Machine-learning estimates for possibly hypothetical materials

When MgIrO4 [Cmmm] is calculated with ML-DFT-r2SCAN, the bulk modulus K is 167 GPa.
When Hg11ZnO12 [P-1] is calculated with ML-DFT-PBEsol, the bulk modulus K is 47.4 GPa.
When rhombohedral RbYS₂ (101̄4) with a stannite Cu₂CdGeTe₄ (001) overlayer, fit 2 is calculated with ML-r²SCAN+rVV10 with HSE06 band edges, the E_v(film) - E_v(substrate) is 1.36 eV.
We ran ML-r²SCAN+rVV10 with HSE06 band edges on cubic GeTe (100) with a rhombohedral Ga₇Te₁₀ (011̄2) overlayer and found that its E_v(film) - E_v(substrate) is -0.71 eV.
We ran ML-DFT-r2SCAN on ScZrPt₂SnSb [P4̄m2] and found that its formation enthalpy is -1.22 eV atom⁻¹.
When β-Al1.25Ga0.75O3/β-Ga2O3 on β-AlIn0.25Ga0.75O3(010) is calculated with an ML model of a dielectric-dependent hybrid + spin-orbit coupling (remark: this method failed a lab check), the E_v(first layer) - E_v(second layer) is -0.07 eV.
We ran ML-HSE06 + spin-orbit coupling on Hg0.5Mg0.5S/MgS on GaAs(001) (remark: this method failed a lab check) and found that its E_c(second layer) - E_c(first layer) is 1.54 eV.
We ran ML-r²SCAN+rVV10 on hexagonal Zr (101̄0) deposited on cubic NiMnSb (110) (remark: this method failed a lab check) and found that its interface separation energy is 3.31 J m⁻².